In place of calculations or measurements, all entries below give a machine-learned model's estimate of what the named method would yield. Some random noise has been added.

When one Bi atom in place of a host Ge atom placed at the ScIr2-on-Ge(111) interface (remark: an idealized interface) is treated with estimated r2SCAN, the segregation energy (negative when the best interface site is more stable than a site inside the semiconductor) is about -1.7 eV.
Entry for Cl at an interstitial site in the interfacial region of Gd3Si5 (AlB2 type with ordered vacancies)/Si(110) (remark: an idealized interface): estimated r2SCAN interface segregation energy (lowest-energy interface site minus semiconductor bulk site) = -5.85 eV.
Note on the Cu interstitial at the buried interface of TaNi2-covered SiGe(001) (remark: an idealized interface): dopant segregation energy (positive if the dopant prefers the semiconductor interior to every interface site) with estimated r2SCAN is about -1.9 eV.
For reference, the estimated r2SCAN interface segregation energy (lowest-energy interface site minus semiconductor bulk site) for B at a site normally held by Ge at the junction of Gd3Si5 and Ge(111) (remark: an idealized interface) is -0.5 eV.
This section concerns one Hf atom in an interstitial position at the interface of GdSi2 on Si(001) (remark: an idealized interface), whose solute segregation energy (energy with the dopant at its preferred interface site less that with it in the semiconductor) in estimated r2SCAN is -3.18 eV.
We report the estimated r2SCAN segregation energy (final minus initial energy as the dopant leaves the semiconductor interior for the best interface site) for an extra O atom between lattice sites at the buried interface of Ru-covered Ge(110) (remark: an idealized interface) as about -0.2 eV.
The interface segregation energy for one N atom in an interstitial position at the interface that Ge(001) forms with YGe (remark: an idealized interface), according to estimated r2SCAN, is -2.9 eV.
Estimated r2SCAN puts the dopant segregation energy (best interface site relative to the semiconductor interior, negative if the interface is preferred) for the S interstitial at the boundary between Si(110) and a film of Nb (bcc) (remark: an idealized interface) at -1.47 eV.
[estimated r2SCAN] The segregation energy per atom (most stable interface position minus a position inside the semiconductor) for Bi substituting for Si at the plane of contact between YIn3 and Si(110) (remark: an idealized interface) is -1.73 eV.
The segregation energy per dopant atom that estimated r2SCAN assigns to an interstitial N atom at the buried interface of TiAl3-covered Si(111) (remark: an idealized interface) is -1.66 eV.
For reference, the estimated r2SCAN interfacial segregation energy (energy at the preferred interface site, taking the semiconductor interior as zero) for Sb at a site normally held by Ge sitting between the Lu3Si5 (AlB2 type with ordered vacancies) film and the Ge(111) surface (remark: an idealized interface) is about -1.2 eV.
Note that the estimated r2SCAN segregation energy (final minus initial energy as the dopant leaves the semiconductor interior for the best interface site) for the PtAl2/Si(110) interface with an interstitial vanadium atom (remark: an idealized interface) is -2.64 eV.
As for substitutional Te on the Si site at the Si(110) face beneath a layer of Sc2Pt (relaxed from COD 2106085) (remark: an idealized interface), the bulk-to-interface segregation energy with estimated r2SCAN comes out at -2.84 eV.
As for an interface between Ta and Si(110) containing one Co atom in an interstitial position (remark: an idealized interface), the interfacial segregation energy (energy at the preferred interface site, taking the semiconductor interior as zero) with estimated r2SCAN comes out at -2.3 eV.
The table lists the estimated r2SCAN bulk-to-interface segregation energy for a single Mn interstitial sitting between the GdSi2 film and the Si(001) surface (remark: an idealized interface) as -2.7 eV.
This section concerns a single Mg atom replacing Si placed at the ZrVSi (relaxed from COD 9008332)-on-Si(110) interface (remark: an idealized interface), whose interface segregation energy (referenced to the dopant inside the semiconductor, negative if the best interface site attracts it) in estimated r2SCAN is -3.19 eV.
In the estimated r2SCAN description of the Re/Si(001) interface with interstitial Au (remark: an idealized interface), the interfacial segregation energy is about -3.66 eV.
